Estimates, from a fitted model

Columns: ML-estimated energy of formation [eV/atom]; ML-estimated heat conductivity [W m⁻¹ K⁻¹]
Na2CaB2SnF14 = -3.16 1.30
Sm2EuSb6S19 = -0.76 1.01
Dy2MnI2Cl6 = -2.05 0.74
YCl2 = -2.30 3.90
As2Se5 = -0.08 1.33
PdTeO5 = -0.76 10.5
Er3Al = -0.28 7.9
YbC6O6 = -1.17 4.28
MnCl2O6 = -0.40 2.68
Ga2TiO4F2 = -2.78 4.13
FeH2 = 0.00 21.1
MnO18SSc4Si4 = -3.15 4.18
K6Cl4Te = -1.94 1.42
Fm-3m Zr0.5Hf0.5N1.2 = -1.88 13.2
NbSbO5 = -2.20 6.1
FeRh2 = -0.08 40.5
Ba2Mo2NiO13Te2 = -2.03 1.29
Zr3Ge (Pm-3n, no. 223) = -0.60 10.9
Bi3Te4 = -0.16 5.6
TiAg2 = -0.03 40.3
Y2O2C2 = -2.33 7.3
La3Pd2 (R-3, no. 148) = -0.71 2.02
Ti2Rh3 = -0.76 12.7
GdIr = -0.70 19.5